Neural-network predictions for materials that may not exist

According to ML-r2SCAN, quasi-harmonic to first order, InB2 (P6/mmm) has a mean linear thermal expansion at 300 K by r2SCAN of 13.8 10⁻⁶/K.